Estimated by a model fitted to DFT

wurtzite GaN, first-neighbour pair formed by substitutional In on the Ga site and Hf occupying one Ga site; estimated HSE06; binding energy (positive if they attract) (between neutral defects): 0.02 eV
wurtzite ZnO (P63mc), nearest-neighbor pair of an extra, interstitial nickel atom and carbon on the oxygen site; ML-predicted HSE06; binding energy evaluated at mid-gap: 1.07 eV
α-quartz GeO2, scandium at a germanium site paired with interstitial fluorine; ML-estimated HSE06; binding energy with pair and constituents neutral: 1.35 eV
α-Al2O3 (R-3c), Te_O-O_i complex; ML-predicted HSE06; energy released by the reaction Te_O(+2) + O_i(+1) → Te_O–O_i(+3): 1.59 eV
3C-SiC, 1NN complex of the Co_i defect with the H_i defect; ML-estimated HSE06; energy gain upon Co_i(+1) + H_i(+1) → Co_i–H_i(+2): 0 eV
ceria (CeO2) (Fm-3m), F on O's site next to interstitial Cu; ML-HSE06; complex binding energy for total charge +2: 0.09 eV
zinc-blende ZnTe, extra Te atom between lattice sites adjacent to the Na_Zn substitutional defect; ML-predicted HSE06; binding energy (positive if they attract) (Na_Zn(-1) + Te_i(+1) → Na_Zn–Te_i(0)): 0.69 eV
zinc-blende SiGe (F-43m), missing silicon atom beside zinc substituting for germanium, an ordered alloy; ML-estimated HSE06; energy lowering upon pairing, Zn_Ge(-2) + v_Si(+1) + h⁺ → Zn_Ge–v_Si(0): 1.63 eV
germanium, Al on Ge's site next to In on Ge's site; ML-HSE06; binding energy, neutral complex from neutral partners: -0.12 eV
periclase (MgO), Cl on O's site next to a vacancy of Mg; ML-HSE06; reaction energy gain for Cl_O(+1) + v_Mg(0) → Cl_O–v_Mg(+1): 1.82 eV
rutile TiO2 (#136), manganese replacing titanium paired with an interstitial vanadium atom; ML-predicted HSE; binding energy (positive if they attract) (Mn_Ti(0) + vanadium_i(+3) → Mn_Ti–vanadium_i(+3)): 0.24 eV
HfZrO4 (Pc), Re on Hf's site next to Re on Zr's site, an ordered alloy; ML-predicted HSE06; binding energy of the neutral pair: 0.43 eV